amorphous As44B14Te27Se15 | ML-r²SCAN+rVV10 (remark: a learned potential made the glass) | Young's modulus (Y): 22.6 GPa
amorphous Cu34Zr33Ti19Y14 | ML-r²SCAN (remark: a learned potential made the glass; the modulus is about 15% above a fully relaxed glass's) | Young's modulus (Y): 65 GPa
amorphous As33Te29Si27Se11 | ML-r²SCAN+rVV10 (remark: a learned potential made the glass) | Young's modulus (Y): 22.8 GPa
amorphous Sb9Te80Se11 | ML-r²SCAN+rVV10 (remark: a learned potential made the glass) | Young's modulus (Y): 19.2 GPa
amorphous Nb67Mo20Mg13 oxide | ML-r²SCAN+rVV10 (remark: a learned potential made the glass) | Young's modulus (Y): 63 GPa
amorphous 80.2SnO2·7.1Al2O3·9.9ZnO·2.7In2O3 | ML-r²SCAN+rVV10 (remark: a learned potential made the glass) | Young's modulus (Y): 130 GPa
amorphous La81Zr19 oxide | ML-r²SCAN+rVV10 (remark: a learned potential made the glass) | Young's modulus (Y): 86 GPa
amorphous Ta42B37Al21 oxide | ML-r²SCAN+rVV10 (remark: a learned potential made the glass) | Young's modulus (Y): 73 GPa
amorphous 71MgO·17ZnO·12SiO2 | ML-r²SCAN+rVV10 (remark: a learned potential made the glass) | Young's modulus (Y): 115 GPa
amorphous Hf0.54Si0.46O1.825N0.117 | ML-r²SCAN+rVV10 (remark: a learned potential made the glass) | Young's modulus (Y): 108 GPa
amorphous Sb24Te46Se17S13 | ML-r²SCAN+rVV10 (remark: a learned potential made the glass) | Young's modulus (Y): 20.1 GPa
amorphous Ge2As8Sb6Te84 | ML-r²SCAN+rVV10 (remark: a learned potential made the glass) | Young's modulus (Y): 19.5 GPa